Estimates for ideal, clean interfaces

compound & functional & work of separation (WoS) [J/m^2] \\
\hline
Sr$_2$Ge (001) on top of MgTe (11$\bar{2}$0) & ML-estimated r2SCAN+rVV10 & 0.75 \\
Mo (110) on top of HoTl (111) & ML-estimated r2SCAN+rVV10 & 2.97 \\
Ho (10$\bar{1}$0) on top of TaNi$_2$ (112) & ML-estimated r2SCAN+rVV10 & 4.05 \\
Pd$_7$Se$_4$ (110) on top of NiSi (011) & ML-estimated r2SCAN+rVV10 & 2.65 \\